indium aluminum fluoride InAl₂F₉ (space group P-3c1, no. 165) by ML-DFT-r2SCAN -> static k value 5.07
barium aluminum titanium oxide BaAl₂Ti₂O₈ (space group P-3, no. 147) by ML-r2SCAN+U and HSE06 -> static k value 7.9
lead zirconium fluoride Pb₂ZrF₈ (space group F-43m, no. 216) by ML-DFT-r2SCAN -> static k value 25.0
BP (space group Fmm2, no. 42) by ML-r2SCAN and r2SCAN+rVV10 -> static k value 8.8
strontium indium mercury fluoride SrInHgF₇ (space group Pnma, no. 62) by ML-DFT-r2SCAN -> static k value 10.0
rubidium actinium gold sulfide Rb₃Ac₂AuS₄ (space group P2₁/m, no. 11) by ML-r2SCAN and PBEsol+U -> static k value 11.8
Sr₄As₂O (space group I4mm, no. 107) by ML-r2SCAN and r2SCAN+rVV10 -> static k value 23.1
Mg2Sc2O5 (space group P2/m) by ML-DFT-r2SCAN -> static k value 15.0
KTe3O6F (space group R-3) by ML-r2SCAN and HSE06 -> static k value 18.9
Ba₁₀Ac₃La₂P₅N₂₀ (space group P1, no. 1) by ML-DFT-r2SCAN -> static k value 27.2
Sr₄Ca₂Ta₃Ir₃O₁₈ (space group P6₃/mmc, no. 194) by ML-DFT-r2SCAN -> static k value 24.5
SrFrTeF (space group P4/nmm, no. 129) by ML-DFT-r2SCAN -> static k value 9.9
CsRb₃Mn₄Al₄Te₁₆ (space group P2₁/c, no. 14) by ML-r2SCAN+rVV10 and PBEsol+U -> static k value 13.2
copper tantalum niobium selenide Cu₆TaNbSe₈ (space group F-43m, no. 216) by ML-DFT-r2SCAN -> static k value 6.8
PoO₂ (space group Pmmn, no. 59) by ML-DFT-r2SCAN -> static k value 86
cesium lead hafnium oxide Cs₂PbHf₂O₆ (space group P-3m1, no. 164) by ML-r2SCAN+D4 -> static k value 16.7
hafnium tin sulfide Hf₃SnS₈ (space group P-3m1, no. 164) by ML-DFT-r2SCAN -> static k value 24.4
samarium scandium chromium sulfide Sm₂ScCrS₆ (space group P2₁/c, no. 14) by ML-r2SCAN and PBEsol+U -> static k value 21.0
ZnMn₂(BO₃)₂ (space group C2/m, no. 12) by ML-r2SCAN+U+rVV10 and HSE06 -> static k value 11.7
Ga3FeCo2O8 (space group R3) by ML-r2SCANh -> static k value 13.2
beryllium tantalum nitride Be₂TaN₃ (space group C2/c, no. 15) by ML-DFT-r2SCAN -> static k value 23.8
Li₂NiO₂F (space group C2/m, no. 12) by ML-r2SCAN and HSE06 -> static k value 12.1
Ba₂SnGeP₄ (space group I-4, no. 82) by ML-DFT-r2SCAN -> static k value 18.9
Gd₂SnGe₄O₁₂ (space group C2/c, no. 15) by ML-r2SCAN and HSE06 -> static k value 14.8
Sr2MnMoO6 (space group Fm-3m) by ML-r2SCAN+U and HSE06 -> static k value 44.8
Y₃CoSb₂O₉ (space group P6₃/mmc, no. 194) by ML-r2SCAN+U and HSE06 -> static k value 14.8
BaMnInMoF₁₀ (space group Cmc2₁, no. 36) by ML-r2SCAN+U and HSE06 -> static k value 10.7
rubidium lithium zirconium oxide Rb₂Li₁₄Zr₃O₁₄ (space group Immm, no. 71) by ML-DFT-r2SCAN -> static k value 12.3
sodium bismuth oxide NaBiO₃ (space group Pccn, no. 56) by ML-r2SCANh -> static k value 14.9
ScSiSe₃ (space group R-3, no. 148) by ML-r2SCAN and r2SCAN+rVV10 -> static k value 11.7
Tl₂CaS₃F₂ (space group Pnma, no. 62) by ML-DFT-r2SCAN -> static k value 22.2
scandium molybdenum oxide Sc₂MoO₆ (space group P2₁2₁2₁, no. 19) by ML-r2SCAN+U and HSE06 -> static k value 29.4